Neural-network predictions for real and hypothetical materials (not calculations):

Task: estimate the ML-r2SCAN result for the (201) surface of SbNbO5 [Pnma].
Answer: IP 7.4 eV

Q: What does ML-r²SCAN+rVV10 give for amorphous 95.8GeO2-4.2Ga2O3 (mol%) (remark: a learned potential made the glass)?
A: The ΔE_form is -1.7 eV/atom.

Task: estimate the ML-r2SCAN result for In3(PO4)2 (611) [I-43d] (from the bulk band edges).
Answer: IP 7.0 eV

Task: estimate the ML-r2SCAN result for TbAl [Pbcm].
Answer: G 47 GPa

Task: estimate the ML-r²SCAN+rVV10 result for a-Hf0.87Si0.13O0.8N0.8 (remark: a learned potential made the glass).
Answer: volumetric mass density 9.3 g/cm3

Q: What does ML-PBEsol give for Mn2Pt5In (010) [Pbam]?
A: The surface energy per unit area is 2.0 J/m2.

Task: estimate the ML-r²SCAN+rVV10 result for TlBiMgBr6 [P21].
Answer: hole effective mass mh* 1.7 m₀

Q: What does ML-r²SCAN+rVV10 give for SbTe2IO12 [P-1]?
A: The bulk modulus B0 is 103 GPa.

Task: estimate the ML-PBEsol result for FeCoB (001) [Fmmm].
Answer: work function φ 5.3 eV

Task: estimate the ML-r²SCAN+D4 result for Ta2S3 [R-3m].
Answer: G 34 GPa

Task: estimate the ML-r2SCAN result for CaBON [P21/c].
Answer: effective mass of electrons 0.8 m₀

Task: estimate the ML-r²SCAN+U and HSE06 result for CrSbO4 [I-4m2].
Answer: low-frequency dielectric constant 9

Q: What does ML-HSE06+SOC give for Al0.3125Ga0.6875As/Si0.71875Ge0.28125 on Ge(001) (remark: this method failed a lab check)?
A: The hole barrier from Al0.3125Ga0.6875As into Si0.71875Ge0.28125 is -0.3 eV.

Task: estimate the ML-HSE06+SOC result for In0.1875Al0.3125Ga0.5Sb/In0.0625Al0.9375Sb on GaSb(001) (remark: this method failed a lab check).
Answer: electron barrier from In0.1875Al0.3125Ga0.5Sb into In0.0625Al0.9375Sb 0.2 eV

Task: estimate the ML-HSE06 result for Sr3LaFe4Co4C8 [C2/m].
Answer: estimated band gap Eg 0.0 eV

Task: estimate the ML-r2SCAN result for KNa2Li3V2S8 [Cm].
Answer: estimated band gap Eg 1.6 eV